Properties predicted by machine learning for real and hypothetical materials

When a neutral O vacancy in triclinic NaCa<sub>2</sub>O(BO<sub>3</sub>) (space group P1) (O-rich chemical potentials) is calculated with ML-r²SCAN+rVV10, the defect formation enthalpy ΔH<sub>f</sub> is 6.28 eV.

When the In<sub>x</sub>Ga<sub>1−x</sub>As (x = 0.625)–Cd<sub>x</sub>Mg<sub>1−x</sub>Se (x = 0.625) heterointerface, coherently strained to (110)-oriented Hg<sub>0.25</sub>Mg<sub>0.75</sub>Se is calculated with ML-HSE06 + SOC (remark: this method failed a lab check), the valence-band edge of In<sub>0.625</sub>Ga<sub>0.375</sub>As above that of Cd<sub>0.625</sub>Mg<sub>0.375</sub>Se is 1.18 eV.

When orthorhombic La<sub>9</sub>Ge<sub>3</sub>Bi<sub>2</sub>SNO<sub>2</sub> (space group Pna2<sub>1</sub>) is calculated with ML-r²SCAN+rVV10, the incompressibility is 64 GPa.

We ran ML-r²SCAN+rVV10 on a FePt(100) [P4/mmm]/YAlO<sub>3</sub>(001) [Pnma] stack (remark: this method failed a lab check) and found that its work per unit area to separate the interface into two free surfaces is 1.94 J/m^2.